Na<sub>3</sub>Mg<sub>3</sub>AlSb<sub>4</sub> (C2/m); ML-r2SCAN+rVV10; first-moment Debye temperature 289 K
ZrCoSb (P-62m); ML-r²SCAN; first-moment Debye temperature 317 K
Ca<sub>2</sub>Mg<sub>2</sub>GeSi (P4mm); ML-r²SCAN; first-moment Debye temperature 358 K
Ca<sub>2</sub>SrLaF<sub>9</sub> (P-1); ML-r2SCAN+rVV10; first-moment Debye temperature 464 K
LiZn<sub>2</sub>BO<sub>4</sub> (Pmn2<sub>1</sub>); ML-r²SCAN; first-moment Debye temperature 887 K
Cs2CN2 (C2/m); ML-r²SCAN; first-moment Debye temperature 705 K
K3Sc2Cl9 (R-3c); ML-r2SCAN+rVV10; first-moment Debye temperature 293 K
Cs<sub>3</sub>NbS<sub>4</sub> (Pnma); ML-r2SCAN+rVV10; first-moment Debye temperature 286 K
Ti<sub>6</sub>RuO<sub>12</sub> (R-3); ML-r²SCAN; first-moment Debye temperature 719 K
Sr<sub>4</sub>Li<sub>8</sub>SiGe<sub>3</sub>Se<sub>16</sub> (C2); ML-r2SCAN+rVV10; first-moment Debye temperature 339 K
CsBPO<sub>4</sub>F (Cc); ML-r²SCAN; first-moment Debye temperature 1002 K
Mg3(SO4)2(SeO4) (Pnma); ML-r²SCAN; first-moment Debye temperature 940 K